The numbers that follow are not calculations or measurements: all are machine-learned estimates of what the specified method would give. Some random noise has been added.

In the surrogate r2SCAN description of Be occupying one Si site at the junction of TiGe2 and Si(111) (remark: an idealized interface), the segregation energy per dopant atom is about -2.4 eV.
For an extra Fe atom between lattice sites at the SiGe(110) face beneath a layer of VNi2Ga (relaxed from COD 1522462) (remark: an idealized interface), surrogate r2SCAN gives the interfacial dopant segregation energy as about -1.9 eV.
The interface segregation energy for Ni at an interstitial site at the interface of HfAl3 (D023) on Ge(110) (remark: an idealized interface), according to surrogate r2SCAN, is -2.7 eV.
According to surrogate r2SCAN, the interface segregation energy (lowest-energy interface site minus semiconductor bulk site) for As on a host lattice site at the Zr/Ge(111) interface (remark: an idealized interface) equals about -0.99 eV.
Turning to the Al_Si substitutional defect at the interface of NbSi2 on SiGe(001) (remark: an idealized interface), the surrogate r2SCAN dopant segregation energy (best interface site relative to the semiconductor interior, negative if the interface is preferred) amounts to -0.8 eV.
Surrogate r2SCAN predicts the energy of segregation (dopant at the optimal interface site minus dopant in the semiconductor) for the F_i defect at the junction of Ti3Cu4 and Ge(001) (remark: an idealized interface) to be -1.9 eV.
Checked the surrogate r2SCAN segregation energy (minimum dopant energy over interface sites minus its energy within the semiconductor) for C on a host lattice site where amorphous Hf0.7Ga0.3O1.85 meets SiGe3(001) (remark: an idealized interface; a learned potential made the glass) and got -0.7 eV.
For one vanadium atom in an interstitial position located at the SiGe(001)/Ca boundary (remark: an idealized interface), we find the surrogate r2SCAN interface segregation energy (referenced to the dopant inside the semiconductor, negative if the best interface site attracts it) to be -1.3 eV.
